Estimates from a network trained on simulations for known or invented materials (not simulated directly).

With ML-HSE06 + spin-orbit coupling, we obtain for the junction between InP and Al0.3125In0.6875As grown on ZnSe(001) (remark: this method failed a lab check) a CBM of In0.6875Al0.3125As relative to InP of 0.02 eV.